Estimates, from a fitted model

For each compound: ML-estimated formation enthalpy [eV/atom]; ML-estimated highest phonon frequency [cm⁻¹]; ML-estimated Debye temperature [kelvins]; ML-estimated elastic modulus [GPa]
Ti4Dy2O11, -3.52 850 527 210
BaH18O10, -1.21 3900 366 33
Sr2HfO4, -3.54 680 439 180
Hg3ZrTe2I6, -0.59 220 111 22
CaTe6O13, -1.37 770 261 61
RhCr2Se4F7, -1.74 560 239 48
Si2Pt3 (R-3c), -0.65 410 274 180
H4B4Se, -0.16 3100 264 17